SrHf0.5Ti0.5O3/CaSnO3 on LaScO3(001)
functional: an ML model of a dielectric-dependent hybrid+SOC
remark: this method failed a lab check
CBM of the second layer relative to the first layer: -0.63 eV